Surrogate-model predictions for real and hypothetical materials:

## orthorhombic yttrium gallium molybdenum fluoride (YGa3MoF15) (Cmc2_1, No. 36), at 300 K
ML-r²SCAN results
frequency ω at which the normalized cumulative κL reaches 90%: 203 cm⁻¹

## cubic sodium zinc phosphide (NaZnP) (F-43m, No. 216)
ML-r²SCAN results
centre of the most intense infrared absorption band: 227 cm⁻¹

## orthorhombic cesium cerium copper selenide (CsCe2CuSe4) (Cmcm, No. 63)
ML-r2SCAN+rVV10 results
hole DOS effective mass: 16.7 mₑ

## triclinic Ac4Ga2Cu4SeS3O7 (P-1, No. 2)
ML-r²SCAN results
phonon free energy at 600 K: -130 meV per atom

## monoclinic Sr9Ta2Fe3Sb5O29 (C2/c, No. 15)
ML-r2SCAN+U results
cV(298 K): 0.406 kJ/(kg K)

## P2/c LuTaO4(010) on Ibam SiSe2(010)
ML-r2SCAN+rVV10 results
interface dipole Δ: 0.34 eV

## trigonal cesium yttrium tin bromide (CsYSnBr6) (P312, No. 149)
ML-r2SCAN+rVV10 results
predicted Eg^SOC: 3.43 eV

## cubic zirconium iron oxide (Zr3Fe2O) (P4_132, No. 213)
ML-r²SCAN results
θD: 416 K

## C-type Ho2O3 (110) on a monoclinic Ga2S3 (010) substrate
ML-r2SCAN+rVV10 results
interface dipole Δ: -2.24 eV

## trigonal calcium scandium neptunium oxide (CaScNpO6) (P312, No. 149)
ML-r2SCAN+U results
Curie-Weiss temperature θCW: 9 K

## MgGa2SiAs4 (P-42m)
ML-r²SCAN results
largest shear component of the piezoelectric strain tensor: 2.46 pC/N

## cubic Li-Rh-Sn compound Li2RhSn (F-43m, No. 216)
ML-r²SCAN results
phonon free energy at 298 K: -2 meV per atom